1. FeCoNi glass (atomic ratio Fe:Co:Ni = 57:27:16): ML-r2SCAN (remark: a learned potential made the glass) density ρ 8.14 g/cm³
2. amorphous Si–Sr–Mg–O (25.1 at.% Si, 6.4 at.% Sr, 6 at.% Mg and 62.5 at.% O): ML-r²SCAN+rVV10 (remark: a learned potential made the glass) density ρ 2.86 g/cm³